Calculated results with some random noise added

With approximate HSE06, we obtain for Al on Ga's site next to N on O's site in β-Ga2O3 (C2/m) a binding energy (positive if they attract) (between neutral defects) of -0.1 eV. With approximate HSE06, we obtain for the As–S complex (As_Si–S_Si) in elemental silicon a binding energy (positive if they attract) (As_Si(+1) + S_Si(0) + e⁻ → As_Si–S_Si(0)) of 1.31 eV. Calculations on interstitial F next to interstitial H in monoclinic ZrO2 (P21/c) with approximate HSE06 (remark: F_i–H_i can rearrange into a lower defect; the host may rearrange around F_i(0); F_i can rearrange into a lower defect) yield a binding energy (positive if they attract) (F_i(0) + H_i(+1) → F_i–H_i(+1)) of 0.27 eV. With approximate HSE06, we obtain for S on O's site next to Sc on Hf's site in monoclinic HfO2 (P21/c) (remark: the host may rearrange around S_O–Sc_Hf(+7); S_O–Sc_Hf(+7) may not be converged; S_O(+8) may not be converged; a level of S_O–Sc_Hf may be missing) a binding energy (positive if they attract) (S_O(+8) + Sc_Hf(-1) → S_O–Sc_Hf(+7)) of 2.19 eV. Calculations on C on Si's site next to Ti on Si's site in 4H-SiC (P63mc) with approximate HSE06 yield a binding energy (positive if they attract) (C_Si(0) + Ti_Si(-1) → C_Si–Ti_Si(-1)) of 0.16 eV.